Machine-learning estimates for possibly hypothetical materials:

| formula | space group | theory | interband contribution to ε2 at 0.75 eV |
|---|---|---|---|
| Sr2GeSb2 | C2/m, No. 12 | ML-r2SCAN+rVV10 | 7.9 |
| Ru12Zn7AlMn4 | Cmcm, No. 63 | ML-DFT-r2SCAN | 65 |
| EuSb2O6 | P-31m, No. 162 | ML-DFT-r2SCAN | 1.07 |
| AlZn2Sc2 | P4/mbm, No. 127 | ML-DFT-r2SCAN | 37.4 |